A fitted model's guesses for real and hypothetical materials (not first-principles results):

amorphous Zr82Nb18 oxide by ML-r2SCAN (remark: a learned potential made the glass) → static dielectric constant 24.3
amorphous Ti80Zr11W9 oxide by ML-r2SCAN (remark: a learned potential made the glass) → static dielectric constant 28.4
amorphous Bi68In20Zn12 oxide by ML-r2SCAN (remark: a learned potential made the glass) → static dielectric constant 22.6
amorphous Si0.96Y0.04O1.161N0.546 by ML-r2SCAN (remark: a learned potential made the glass) → static dielectric constant 5.70
amorphous Zn34In27Mg27Al12 oxide by ML-r2SCAN (remark: a learned potential made the glass) → static dielectric constant 12.3
amorphous Mo75Nb25 oxide by ML-r2SCAN (remark: a learned potential made the glass) → static dielectric constant 15.6
amorphous 56.2La2O3–37.5PbO–6.2TiO2 (mol%) by ML-r2SCAN (remark: a learned potential made the glass) → static dielectric constant 24.1
amorphous 59Al2O3–12La2O3–17.1HfO2–12TiO2 (mol%) by ML-r2SCAN (remark: a learned potential made the glass) → static dielectric constant 13.1
amorphous 69SiO2–24MgO–7TiO2 (mol%) by ML-r2SCAN (remark: a learned potential made the glass) → static dielectric constant 5.82
amorphous 39.9Nb2O5–29.4TiO2–30.8GeO2 (mol%) by ML-r2SCAN (remark: a learned potential made the glass) → static dielectric constant 18.6
amorphous 92B2O3–4Nb2O5–4P2O5 (mol%) by ML-r2SCAN (remark: a learned potential made the glass) → static dielectric constant 3.96
amorphous Bi44Pb38Ba18 oxide by ML-r2SCAN (remark: a learned potential made the glass) → static dielectric constant 17.6
amorphous 83.3SiO2–11.1Y2O3–5.6SrO (mol%) by ML-r2SCAN (remark: a learned potential made the glass) → static dielectric constant 6.66
amorphous 80B2O3–20Al2O3 (mol%) by ML-r2SCAN (remark: a learned potential made the glass) → static dielectric constant 4.04
amorphous Ge63Mo33Hf4 oxide by ML-r2SCAN (remark: a learned potential made the glass) → static dielectric constant 7.34
amorphous Sb29Ge6S17Se48 by ML-r2SCAN (remark: a learned potential made the glass) → static dielectric constant 18.8